Surrogate-model predictions

Q: What does ML-HSE06 give for the Al_Cu-N_i complex in cuprite Cu2O?
A: The binding energy when E_F lies at the conduction band's bottom is 0.73 eV.